Estimates for ideal, clean interfaces

| Crystal | Theory | Remark | Work of separation W_sep [J/m2] |
|---|---|---|---|
| hexagonal Ti2InN(10-10)/CsCl-type HoRh(100) junction | estimated r2SCAN+rVV10 | - | 2.9 |
| cubic TaC(100)/orthorhombic Ag2SiO3(001) junction | estimated r2SCAN+rVV10 | this method failed a lab check: work of separation | 1.8 |
| Fm-3m Pt(111) on Fd-3m Y2Ti2O7(110) | estimated r2SCAN+rVV10 | this method failed a lab check: work of separation | 1 |
| orthorhombic YCuS2(100)/tetragonal LaCuOS(001) junction | estimated r2SCAN+rVV10 | - | 1 |